# Output of a DFT surrogate for real and hypothetical materials

Calculations on the B1 Cu2 Nb2 (110) surface (space group C2/c) with ML-RPBE yield an energy of carbon adsorption with the revised Perdew–Burke–Ernzerhof (RPBE) functional of 1.29 eV.